Estimates for ideal, clean interfaces

ML-estimated r2SCAN+rVV10 gives SrCl2(111) [Fm-3m]/Sr3Sn2O7(100) [Cmcm] an interface separation energy of 0.42 J m-2.

ML-estimated r2SCAN+rVV10 predicts that Amm2 KNbO3(010) on Pm-3m PbTiO3(110) has an interface separation energy of 2.53 J m-2.

ML-estimated r2SCAN+rVV10 gives Ti5Te4(100) [I4/m]/TiO2(101) [I4_1/amd] (remark: this method failed a lab check: work of separation) an interface separation energy of 0.79 J m-2.

ML-estimated r2SCAN+rVV10 predicts that SiGe(110) [F-43m]/Sr2B2O5(100) [P2_1/c] has an interface separation energy of 0.93 J m-2.